Output of a DFT surrogate for materials that may not exist

(114)-oriented MgPbLi2O4 surface [I-4m2] by ML-DFT (r2SCAN) -> IP 5.8 eV